Be3Ti on amorphous HfO2 with 7 O/nm² between them by ML-r2SCAN (remark: a learned potential made the glass) -> unrelaxed work of separation 3.31 J/m^2